LiBi3 [Imm2], (010) surface by ML-RPBE → adsorption energy of OH by RPBE -0.10 eV
Ga7RhS12(110) [P-1, #2] by an ML model of the study of adsorption in HSE06 (starting from r2SCAN's structures) → adsorption energy of H by HSE06 -0.04 eV
Ti4S3N [R-3m], (01-18) surface by an ML model of the study of adsorption in HSE06+D4 (starting from r2SCAN's structures) → adsorption energy of H by HSE06+D4 -0.43 eV
ZrC(100) [Fm-3m, #225] by ML-RPBE → adsorption energy of C by RPBE 2.32 eV
FeCo2N(110) [Pnma, #62] by ML-RPBE → adsorption energy of S by RPBE -1.78 eV
Ru2Fe4AuSi(11-20) [R-3m, #166] by ML-RPBE → adsorption energy of H by RPBE -0.52 eV
CoMnN2(101) [I-42d, #122] by ML-RPBE → adsorption energy of H by RPBE -0.64 eV
MnIn3(103) [I4/mmm, #139] by an ML model of the study of adsorption in HSE06 (starting from r2SCAN's structures) → adsorption energy of H by HSE06 0.13 eV